Estimates, from a fitted model

Columns: ML-estimated characteristic Debye temperature [K]; ML-estimated thermal conductivity k [W/(m K)]
YInMn2 is 290, 6.0
Sn₃.₃₄Ni₄Sb₈.₆₆ is 235, 20
CsOs2As2 is 203, 6.9
Ni2S3As is 340, 5.9
InSbPd5 is 278, 41
Mg(FeSn)6 is 343, 5.4
SrCu2P2 is 337, 17
CoMn2 is 437, 17